Estimates, from a fitted model

For each compound: ML-estimated E_g [eV]; ML-estimated Debye characteristic temperature [kelvin]; ML-estimated static dielectric constant
Pr0.995Ce0.005Br3 4.70, 170, 11
tetragonal PbNBr (space group P4/nmm) 2.23, 150, 29
TlDy2CuS4 (thallium dysprosium copper sulfide) 1.85, 240, 18
LiInSi2Se6 2.36, 220, 10
Cs4PtSb2F14 2.93, 160, 5.8
Ti3Sr4HfO12 (titanium strontium hafnium oxide) 3.29, 500, 170
RbFe0.2Au0.8I3 (rubidium iron gold iodide) 1.12, 100, 9
Ba2YVO6 (barium yttrium vanadium oxide) 2.74, 430, 22
Se0.02Sn0.9824Te0.98 0.22, 200, 170
CuGa0.96In0.04Se2 (copper gallium indium selenide) 1.63, 260, 11
orthorhombic Mg0.55Fe0.45SiN2 (space group Pna2_1) 2.69, 780, 10
Na2CrP6O19 3.01, 420, 6.3
Li0.595Na0.105CoO2 (lithium sodium cobalt oxide) 1.31, 490, 12
Ba1.94Zn0.06CdGeSe5 2.19, 200, 12
SnI (tin iodide) 1.23, 130, 27
La2CdSe4 1.92, 200, 16
W3Fe2O8 1.10, 380, 15
KW6Cl18N 1.73, 160, 5.7
CdAg2SnTe3.76Se0.24 0.69, 160, 13
Rb0.13Cs0.87PbI3 (rubidium cesium lead iodide) 1.85, 100, 17
SmHSe 1.98, 320, 17
AlAs0.5Sb0.5 1.69, 340, 11
HgO4SnSr 3.00, 320, 13
RbGaTe2 (rubidium gallium telluride) 1.70, 150, 9